Properties predicted by machine learning for real and hypothetical materials:

We ran ML-r2SCAN meta-GGA on tetragonal V$_2$YSi$_2$ (I4/mmm) and found that its resistivity times mean free path is 20.8 ×10⁻¹⁶ Ω m².